Learned estimates of DFT results for known or invented materials (not calculations).

Task: estimate the ML-r2SCAN result for BaIr2Al2 intermetallic (space group P4/nmm).
Answer: density 9.5 g/cm³